ML estimates.

At the ML-DFT (r2SCAN) level, Rb₃AsOSeS₂ (P2₁/c, no. 14) shows a high-frequency dielectric constant ε∞ (r2SCAN) of 3.14.

At the ML-DFT (r2SCAN) level, the (0001) face of Ba₃CdSb₂O₉ (P3̄m1, no. 164) (from the bulk band edges) shows an E_vac − E_VBM of 4.31 eV.

At the ML-DFT (r2SCAN) level, amorphous Ta₀.₆₃Fe₀.₃₇ alloy (remark: a learned potential made the glass) shows a formation energy of 0.18 eV per atom.

At the ML-r2SCAN+rVV10 with HSE06 band edges level, a film of Ag (001) on SrF₂ (110) shows an n-type SBH of 4.03 eV.

At the ML-DFT (r2SCAN) level, Ba₃Mo on an amorphous Al₂O₃ substrate (remark: a learned potential made the glass; this method failed a lab check) shows a WF_eff of 3.27 eV.

According to ML-DFT (r2SCAN), K₄Nb₂Si₈O₂₃ (P1̄, no. 2) (temp. 300 K) has an isotopically pure κph of 1.21 W/m-K.

According to ML-hybrid DFT (HSE06), the (101̄4) face of Ba₂Tc₆S₁₁ (R3̄c, no. 167) (from the bulk band edges) has an E_vac − E_VBM of 4.90 eV.

At the ML-r2SCAN+U level, K₃V₄O₈(TeO₃)₂Cl (Pnnm, no. 58) shows a hole mass of 15.7 m_e.

According to ML-DFT (r2SCAN), Sc₄MoN₅ (Aem2, no. 39) has a formation energy per atom of -1.85 eV per atom.

At the ML-r2SCAN with HSE06's shift level, amorphous Mo85Al15 oxynitride with 51% N (remark: a learned potential made the glass; this method failed a lab check) shows a predicted optical band gap Eg from the Tauc plot of 2.90 eV.

According to ML-r2SCAN+rVV10, a-B₀.₇₁Si₀.₁₇Ba₀.₁₂O₁.₅₃ (remark: a learned potential made the glass) has an elastic modulus (E) of 38.5 GPa.

According to ML-r2SCAN+rVV10, a film of Ta (110) on WSi₂ (110) (remark: this method failed a lab check) has a work of separation (WoS) of 4.99 J/m².

According to ML-HSEsol, YIn31Te32S16 (Cm) has a formation energy per atom of -0.51 eV per atom.

According to ML-r2SCAN+rVV10, CaPSe₃ in bilayer form (remark: this method failed a lab check) has an interlayer separation energy of 0.215 J/m².

At the ML-DFT (r2SCAN) level, a-Zn₀.₆₇In₀.₁₇Al₀.₁₆O₁.₁₆ (remark: a learned potential made the glass) shows a low-frequency dielectric constant of 12.3.

According to ML-RPBE, the (110) face of SrHf₂N₃ (Immm, no. 71) has a N adsorption energy (RPBE) of -0.36 eV.

According to ML-DFT (r2SCAN), the (10-11) surface of BaAg2 (P6/mmm) has a specific surface energy of 0.55 J/m².

According to ML-r2SCAN+rVV10, glassy yttrium aluminum tantalum hafnium oxide (Al/(Y+Al+Ta+Hf) = 0.34, Ta/(Y+Al+Ta+Hf) = 0.17, Hf/(Y+Al+Ta+Hf) = 0.15) (remark: a learned potential made the glass) has an elastic modulus (E) of 126 GPa.

At the ML-RPBE level, the (110) surface of GaSb (F-43m) shows a N adsorption energy (RPBE) of 1.72 eV.

According to ML-DFT (r2SCAN), the PdIn/ZnO (101̄0) contact has an interface energy per unit area of 1.08 J/m².

At the ML-DFT (r2SCAN) level, a-Zr₀.₄₉Si₀.₄₃La₀.₀₈O₁.₉₆ (remark: a learned potential made the glass) shows a low-frequency dielectric constant of 13.0.

At the ML-DFT (r2SCAN) level, a dilute Mn solute in Rh (Fm-3m) shows a ΔH_sol (elemental solute reference) of -0.84 eV.

According to ML-DFT (r2SCAN), the (112) face of Sc₂ZrUO₈ (Cmmm, no. 65) has a specific surface energy of 1.00 J/m².

According to ML-hybrid DFT (HSE06), a-Te₀.₄₄Ge₀.₂₆Sb₀.₂₄Si₀.₀₆ (remark: a learned potential made the glass) has a predicted E_gap (excl. tail states) of 1.26 eV.

According to ML-r2SCAN and HSE06, CsMgGaF₆ (Pmmn, no. 59) has a static relative permittivity of 6.6.

According to ML-DFT (r2SCAN), the (011̄2) face of Ra₃Ti₂Li₆ (R3̄c, no. 167) has a specific surface energy of 0.40 J/m².

According to ML-r2SCAN+rVV10, PH₂₁C₁₆SN₄O₆ (P2₁/c, no. 14) has an electron effective mass m* of 9.1 m_e.

At the ML-HSE06 + SOC level, In0.75Al0.25P/AlAs0.125Sb0.875 on InP(001) (remark: this method failed a lab check) shows an electron barrier from In₀.₇₅Al₀.₂₅P into AlAs₀.₁₂₅Sb₀.₈₇₅ of 0.28 eV.

At the ML-r2SCAN+rVV10 level, tetragonal MoO₂ (100)/BaF₂ (111), fit 2 (remark: this method failed a lab check) shows a work of interfacial separation of 0.71 J/m².

According to ML-r2SCAN+U, the (111) face of Ni₃HfO₅ (Pmma, no. 51) (from the bulk band edges) has an E_vac − E_VBM of 5.28 eV.

According to ML-r2SCAN on a learned potential's paths, S migration by the vacancy mechanism in SrRuS3 (Pnma) (path: the easiest) has an E_mig of 0.91 eV.

At the ML-HSE06 + SOC level, the interface of In₀.₃₁₂₅Al₀.₆₈₇₅As₀.₅₆₂₅P₀.₄₃₇₅ with AlAs₀.₀₆₂₅P₀.₉₃₇₅, strained to GaAs (001) (remark: this method failed a lab check) shows an electron barrier from In₀.₃₁₂₅Al₀.₆₈₇₅As₀.₅₆₂₅P₀.₄₃₇₅ into AlAs₀.₀₆₂₅P₀.₉₃₇₅ of -0.46 eV.